Surrogate-model predictions

ML-r2SCAN+rVV10 run on In(001) [I4/mmm] with a RuB2(100) [Pmmn] overlayer finished: ideal work of separation = 2.05 J/m²